Output of a DFT surrogate for known or invented materials.

Q: What does ML-r²SCAN give for Sc4N2S3 (space group C2/m)?
A: The vibrational Helmholtz free energy at 298 K is 27 meV per atom.

Task: estimate the ML-r2SCAN+rVV10 with HSE06 band edges result for ZrSiO$_4$(110) with a Si(100) overlayer.
Answer: barrier height for electrons going from ZrSiO$_4$ to Si -0.71 eV

Task: estimate the ML-r²SCAN result for Nb4Zn9Ge2Ru12 (space group P-3).
Answer: width of the hyperbolic region 0.000 eV

Q: What does ML-r²SCAN give for Ca$_4$RhNi$_3$ (space group No. 123)?
A: The lightness (L*) is 80.0.

Task: estimate the ML-r²SCAN result for Y$_{12}$N$_2$O (space group No. 221).
Answer: spectral position of the reflectivity minimum 531 nm

Q: What does ML-r2SCAN+U give for MnCr$_3$O$_6$ (space group No. 4)?
A: The elastic modulus is 271 GPa.

Q: What does ML-r2SCAN+rVV10 give for the Au(110)/K$_2$S$_3$(100) interface, lattice match 2?
A: The interface dipole Δ is 0.67 eV.

Q: What does ML-r²SCAN give for NaLiAlGaO$_4$ (space group No. 2) (at 300 K)?
A: The frequency at 50% cumulative lattice thermal conductivity is 62.7 cm-1.